A fitted model's guesses for real and hypothetical materials (not simulated directly)

Within ML-r²SCAN with HSE06 band edges, Ni on the K site in K<sub>4</sub>Sr<sub>2</sub>Al<sub>4</sub>NiAs<sub>6</sub> in Aem2, orthorhombic (Δμ at the growth limit of lowest defect ΔH<sub>f</sub>) (remark: further charges may be stable) is found to have a ΔH<sub>f</sub> (E<sub>F</sub> = E<sub>VBM</sub> + E<sub>g</sub>/2) of 1.7 eV.